Predictions of a model fitted to DFT for possibly hypothetical materials (not calculations)

| Formula | Symmetry | Theory | Reflectance (550 nm) [%] |
|---|---|---|---|
| In4Bi3 | I-43d | ML-r2SCAN+rVV10 | 76 |
| Zn4AuAl | F-43m, No. 216 | ML-r2SCAN | 78 |
| Zr3Cu2As7 | R-3m, No. 166 | ML-r2SCAN | 57 |
| NbIrGa | P-6m2, No. 187 | ML-r2SCAN | 55 |
| CrPdPt3 | C2/m, No. 12 | ML-r2SCAN | 67 |
| ZrScAl2Co3Ge3 | P4/mmm, No. 123 | ML-r2SCAN | 46 |
| MnPd5Ge | I4cm, No. 108 | ML-r2SCAN | 58 |
| P3Ir2In3 | Cmcm, No. 63 | ML-r2SCAN | 42 |
| MgVRh2 | Fm-3m | ML-r2SCAN | 56 |
| La2Pd3NiSn2 | P3m1, No. 156 | ML-r2SCAN | 41 |
| Sr5Nb4P4O4Cl2 | P-4m2, No. 115 | ML-r2SCAN | 30 |
| Bi3Pd3Al | Cmcm, No. 63 | ML-r2SCAN | 62 |
| MgIn2Ni2Pt9Au2 | C2/m, No. 12 | ML-r2SCAN | 62 |
| Hf3Mo2Pd | Pmna, No. 53 | ML-r2SCAN | 52 |
| MgNi4Zn5 | P4/mmm, No. 123 | ML-r2SCAN | 57 |
| Al2In3Ga4 | P-1, No. 2 | ML-r2SCAN | 84 |
| SrYMn2Zn | Imm2, No. 44 | ML-r2SCAN | 52 |
| La2Zn5In5Co4 | P3m1, No. 156 | ML-r2SCAN | 55 |
| LaGaGe | P-6m2 | ML-r2SCAN | 47 |
| Hf3ZnAl3SrSi | P-6 | ML-r2SCAN | 52 |
| Zn3Fe2Si2 | C2/m, No. 12 | ML-r2SCAN | 52 |
| CaAl2Au4Ga | R-3m | ML-r2SCAN | 69 |
| YCoGe2 | Immm, No. 71 | ML-r2SCAN | 43 |
| Ta3InGa2Co3Pd11 | Imm2, No. 44 | ML-r2SCAN | 55 |
| Hf2Co3Si4 | Pbcn | ML-r2SCAN | 46 |
| Ti2NbV9Zn3Pd3 | Immm, No. 71 | ML-r2SCAN | 60 |
| GeSrPtGa | R3m, No. 160 | ML-r2SCAN+rVV10 | 48 |
| La2DyMgC | P4/mmm, No. 123 | ML-r2SCAN | 51 |
| Hf2AgGa3 | Cm, No. 8 | ML-r2SCAN | 49 |
| BaSrZn17 | R3m, No. 160 | ML-r2SCAN | 73 |
| La3MgMn | C2/m, No. 12 | ML-r2SCAN | 62 |
| KCd4As3 | R-3m, No. 166 | ML-r2SCAN+rVV10 | 37 |